Estimates, from a fitted model

# ML-estimated band gap [eV]; ML-estimated formation enthalpy [eV/atom]; ML-estimated compression modulus [GPa]; ML-estimated mean atomic volume [Å³ per atom]; ML-estimated melting temperature [kelvin]
Ba3Cu0.6Ta1.4Se9: 1.21 -1.3 32.0 28 1300
TlIn0.92Ga0.08Te2.04: 0.78 -0.40 20.4 32 993
Zn0.74Cu0.26Cr2O4: 2.43 -2.2 185 10.4 2088
GdSc0.92V0.08O3: 3.78 -3.8 178 12.5 2430
Cu1.81Ag0.19ZnSnS4: 1.49 -0.58 69 20 1246
CsPr0.75Sc0.25HgSe3: 2.25 -1.4 28.2 31 1229
Ba0.93Zr0.07O: 3.91 -2.9 75 21 2065
KAg2.98Cu0.02S2 (C2/m): 1.30 -0.50 39.3 22 1029